# Approximate values from a learned model for materials that may not exist (not calculations)

Task: estimate the ML-r2SCAN+rVV10 shifted to the HSE06 gap result for CsFrTe2 (P-62m).
Answer: photovoltaic efficiency limit of a 0.5 μm film from direct optical transitions 11.0 %

Q: What does ML-r2SCAN give for K12Ho2Mo21Au3Se16 (P-1)?
A: The density of states at the Fermi energy is 0.178 per eV per atom.

Task: estimate the ML-r2SCAN+rVV10 result for Mn3TeSe2 (P-3m1).
Answer: v_l 4.20 km/s

Task: estimate the ML-r2SCAN result for HfAl2 (P6222).
Answer: reflectance at a wavelength of 650 nm 54.0 %